## Mg5Sc4In6Ag2PdAu2 (R3m)
ML-r2SCAN meta-GGA results
universal anisotropy index A^U: 0.6

## Cr₁₅Ge (P6̄m2)
ML-r2SCAN meta-GGA results
universal anisotropy index A^U: 0.05

## C₂₈H₃₀MnN₆O₈S₂ (P1̄)
ML-r²SCAN+rVV10 results
universal anisotropy index A^U: 5

## Nb10GeCo6 (P-31m)
ML-r2SCAN meta-GGA results
universal anisotropy index A^U: 0.14

## Ba₂PtIn₂ (C2/m)
ML-r2SCAN meta-GGA results
universal anisotropy index A^U: 1.2

## Ti2TaCu3 (P4/mmm)
ML-r2SCAN meta-GGA results
universal anisotropy index A^U: 1.3

## CoAu₅ (I4/mcm)
ML-r2SCAN meta-GGA results
universal anisotropy index A^U: 0.8

## ordered Hf₀.₅Zr₀.₅W₂ (F4̄3m)
ML-r2SCAN meta-GGA results
universal anisotropy index A^U: 0.06

## Bi₅CuSe₈ (F4̄3m)
ML-r²SCAN+rVV10 results
universal anisotropy index A^U: 1.0

## Sc₂Ni₂Cu (Immm)
ML-r2SCAN meta-GGA results
universal anisotropy index A^U: 1.3

## KInF4 (P3121)
ML-r2SCAN meta-GGA results
universal anisotropy index A^U: 0.5

## Zr4PdN2 (Cmcm)
ML-r2SCAN meta-GGA results
universal anisotropy index A^U: 0.12